## Ba2SrFeN3 in R-3, #148
ML-r2SCANh results
static dielectric constant: 20.4